Calculated results with some random noise added

- zinc-blende ZnSe (space group F-43m), In on Zn's site next to a vacancy of Se: approximate HSE06 (3+/+) thermodynamic transition level below the conduction band edge 2.55 eV
- wurtzite ZnO, Na_Zn–S_O complex: approximate HSE06 (remark: Na_Zn–S_O(+5) can rearrange into a lower defect; the host may rearrange around Na_Zn–S_O(+5); Na_Zn–S_O(+5) may not be converged; a level of Na_Zn may be missing; the host may rearrange around S_O(+2)) binding energy for (Na_Zn–S_O) (q = +5) formed from Na_Zn (q = -1) + S_O (q = +2) + 4 h⁺ (positive means attraction) 4.27 eV